Estimates, from a fitted model

Columns: ML-estimated θ_D [K]; ML-estimated volume per atom [Å^3]; ML-estimated melting point T_m [K]; ML-estimated bulk modulus B [gigapascals]; ML-estimated thermal conductivity [W/(m K)]
Gd₂Co₂O is 263, 17.1, 1600, 94, 8.2
LuAuCr₄ is 304, 15.6, 1700, 139, 5.3
Mo₀.₂₂Ru₀.₇₈ is 478, 14.0, 2300, 299, 35.4
Sm₁.₂₇Sb₀.₇₃Se₂.₇₃S₀.₂₇ is 219, 25, 1400, 57, 0.57
ZnN is 447, 11.2, 1300, 134, 8.2
Sb(MnGe)₆ is 412, 15.0, 1200, 108, 4.33
YbCu₂Ge₂ is 276, 17.0, 1300, 93, 31.7
Fe₀.₇₇Ni₀.₂₃ (Fm-3m, no. 225) is 398, 12.1, 1600, 132, 62
Te₀.₉₆Se₀.₀₄ is 152, 34, 660, 19.9, 1.35
Au₀.₆₁Pt₀.₃₉Te₂ (P-3m1, no. 164) is 185, 26, 1100, 52, 1.35
InRh₆W₆ is 349, 15.0, 2100, 283, 21.6
Sr₂MnTe₀.₇₈W₀.₂₂O₆ is 416, 13.0, 1800, 137, 2.32
CaPd2Sb2 is 204, 22, 1400, 80, 29.7
Ru0.29Rh0.71 is 505, 13.6, 2100, 280, 114
TbCu₅Ga₇ is 350, 15.1, 1100, 107, 29.4
Co₀.₉₉Fe₁.₀₁CrGa is 418, 12.0, 1400, 182, 6.6
SrGa₀.₆₇Al₀.₃₃Ge is 275, 25, 1300, 50, 11.1
LaMgNi is 230, 23, 990, 48.7, 11.8
Lu₀.₇Sc₀.₃FeSi is 358, 16.1, 1800, 124, 4.90
GaPbC4N4 is 169, 19.6, 550, 17.4, 2.24
CaAg₄As₂ is 191, 19.7, 1100, 66, 8.7
Mn₃Zn₀.₂Ga₀.₈ is 397, 13.7, 1300, 100, 8.4
Ga₁.₁₆La₀.₈₄ is 266, 26, 1500, 63, 3.59
Cs₃P is 108, 43, 750, 13.6, 0.492